La2SrCrO6 (P-1) | ML-HSE06 hybrid DFT | estimated bandgap energy: 2.50 eV
Zn5BeSc2Al10O24 (Pmm2) | ML-DD-r²SCANH with spin-orbit coupling | estimated bandgap energy: 7.10 eV
CsCo(SO4)2 (P-1) | ML-HSE06 hybrid DFT | estimated bandgap energy: 2.58 eV
ScSbO3 (R-3) | ML-HSE06 hybrid DFT | estimated bandgap energy: 3.84 eV
C16H12N2S2 (P21/m) | ML-HSE06 hybrid DFT | estimated bandgap energy: 2.73 eV
Ba2OSe (Pmmn) | ML-HSE06 hybrid DFT | estimated bandgap energy: 2.92 eV
Tl2SnZrO6 (P4mm) | ML-HSE06 hybrid DFT | estimated bandgap energy: 1.43 eV
Na8CeSe6 (F-43m) | ML-HSE06 hybrid DFT | estimated bandgap energy: 2.21 eV
Sr2Zn5O7 (P21) | ML-HSE06 hybrid DFT | estimated bandgap energy: 3.17 eV
Hf5Ge3N (P63/mcm) | ML-HSE06 hybrid DFT | estimated bandgap energy: 0.00 eV
RbSn3AuSe2S5 (P4/mbm) | ML-HSE06 hybrid DFT | estimated bandgap energy: 2.04 eV
Ba2SrF8 (C2/m) | ML-HSE06 hybrid DFT | estimated bandgap energy: 2.63 eV
Hf4AsP7Au8 (P42/mcm) | ML-HSE06 hybrid DFT | estimated bandgap energy: 0.00 eV
AsTeS3 (P21/c) | ML-HSE06 hybrid DFT | estimated bandgap energy: 0.63 eV
K2V4Ru2O13 (Cmmm) | ML-HSE06 hybrid DFT | estimated bandgap energy: 1.19 eV
TlInCu4F10 (Aem2) | ML-HSE06 hybrid DFT | estimated bandgap energy: 1.23 eV